Surrogate-model predictions

1. 4H-SiC, Mg_{Si}–As_{Si}: estimated hybrid DFT (HSE06) (remark: shallow levels aren't counted) ε(+/0) − Ev 0.31 eV